yeah YbHgAsO5 has an ML-estimated elastic constant C11 of 150 gigapascals